Neither calculated nor measured, every value below is a machine-learned model's estimate of what the named method would find. Some random noise has been added.

The ML-predicted r2SCAN meta-GGA prediction for the segregation energy per atom (most stable interface position minus a position inside the semiconductor) of the a-CaO/Si(100) heterointerface hosting silver at an interstitial site (remark: an idealized interface; a learned potential made the glass) is -1.14 eV.
The ML-predicted r2SCAN meta-GGA value of the impurity-modified work of separation for Co(0001) on Ti-terminated PbTiO₃(100) with aluminum at a coverage of 3/4 ML trapped beneath the film (remark: not checked against measurements) is 1.36 J/m².
As for an extra lithium atom between lattice sites at the interface between HfIr₃ and Si(100) (remark: an idealized interface), the best-site segregation energy (interface minus semiconductor interior) with ML-predicted r2SCAN meta-GGA comes out at -1.0 eV.
ML-predicted r2SCAN meta-GGA work of adhesion (energy per area to part the interface into relaxed surfaces, leaving the impurity where the energy is lower) for the NiAl(110)/MoSi₂(001) junction incorporating an amount of carbon equivalent to 0.80 ML (remark: not checked against measurements): 0.6 J/m².
With exchange and correlation described by ML-predicted r2SCAN meta-GGA, the minimum segregation energy (interface minus semiconductor interior, at the most favourable site) for the Ga_Si substitutional defect at the interface of Y₂Au on Si(110) (remark: an idealized interface) is -1.3 eV.
Question: For the Al(001)/C49-type TiSi₂(001) interface after the addition of 9.5e14 zirconium atoms per square centimetre (remark: this method has passed no lab check, and failed one on pairs that react), what is the interfacial work of separation in ML-predicted r²SCAN+rVV10? Answer: about 3.39 J/m².
The table lists the ML-predicted r2SCAN meta-GGA segregation energy (minimum dopant energy over interface sites minus its energy within the semiconductor) for the TiPt₃/Si(111) heterointerface hosting manganese at an interstitial site (remark: an idealized interface) as -1.2 eV.
System: an O–Cl defect pair (O_Ge–Clᵢ) in Ge; functional: ML-predicted HSE06 hybrid DFT; pairing energy (neutral pair from neutral constituents, energy cost of separating the pair): 2.65 eV.
Note that the ML-predicted r2SCAN meta-GGA segregation energy (dopant energy at the best interface site minus that inside the semiconductor) for gold at an interstitial site at the Ni₂Ga₃/Ge(100) interface (remark: an idealized interface) is -2.6 eV.
The value we adopt for the ML-predicted r2SCAN meta-GGA minimum segregation energy (interface minus semiconductor interior, at the most favourable site) of an interstitial sodium atom where GdSi₂ meets Si(110) (remark: an idealized interface) is about -1.81 eV.
In the ML-predicted r2SCAN meta-GGA description of arsenic occupying one Ge site at the buried interface of Ru₂Si-covered Ge(110) (remark: an idealized interface), the dopant segregation energy is about -1.3 eV.
For interstitial sulfur attached to the Mg3V cluster in Ge (remark: all defects neutral), ML-predicted HSE06 hybrid DFT gives the incremental interstitial binding energy as 4.8 eV.
The value we adopt for the ML-predicted HSE06 hybrid DFT binding energy (neutral pair relative to its separate neutral parts, positive if bound) of 1L-WS₂ containing one iron atom in place of a host W atom and one vanadium atom in place of a host W atom as nearest neighbours is about 0.83 eV.
The entry for boron substituting for Si at the Si₃Ge(001) face beneath a layer of a-Ta₀.₈B₀.₂O₂.₃ (remark: an idealized interface; a learned potential made the glass) records the ML-predicted r2SCAN meta-GGA segregation energy (best interface site versus semiconductor bulk, negative values favour pile-up) as -0.15 eV.
ML-predicted HSE06 hybrid DFT predicts the binding energy (positive if they attract) (between neutral defects) for As on N's site next to interstitial Li in beta-Si3N4 (P63/m) to be 0.58 eV.
The ML-predicted r2SCAN meta-GGA functional places the relaxed separation work (lower of the values for leaving the impurity on the film or on the substrate) for a film of Au(001) on MoB₂(10-14) with carbon at an areal density of 12.8 nm^-2 at the interface (remark: not checked against measurements) at 0.7 J/m².
The relaxed work of separation (cost per unit area of detaching the film, with the impurity on the more favourable face) obtained with ML-predicted r²SCAN+rVV10 for the Sn(100)/LaOBr(001) stack with boron at a dose of 2.9e14 cm^-2 between the layers (remark: this method failed a lab check: a work of adhesion's change between two substrates) is about 0.3 J/m².
